Machine-learning estimates:

Calculations on TiTaNi3 [C2/m] with ML-DFT-r2SCAN yield a formation energy of -0.33 eV atom⁻¹.